# A fitted model's guesses for real and hypothetical materials (not simulated directly)

* (Be,Th)Ox-inserted amorphous SiO2/HfO2 (inserted cations: 50% Be, 50% Th): ML-r2SCAN (remark: a learned potential made the glass; this method failed a lab check; the HfO2 is largely crystalline) ΔVth -0.21 V
* amorphous SiO2/HfO2 with an oxide layer of 50% Gd and 50% Sm: ML-r2SCAN (remark: a learned potential made the glass; this method failed a lab check; the HfO2 is largely crystalline) ΔVth -0.48 V
* (Dy,Hg)Ox-inserted amorphous SiO2/HfO2 (inserted cations: 75% Dy, 25% Hg): ML-r2SCAN (remark: a learned potential made the glass; this method failed a lab check; the HfO2 is largely crystalline) ΔVth -0.66 V
* (Sr,Ti)Ox-inserted amorphous SiO2/HfO2 (inserted cations: 75% Sr, 25% Ti): ML-r2SCAN (remark: a learned potential made the glass; this method failed a lab check; the HfO2 is largely crystalline) ΔVth -0.92 V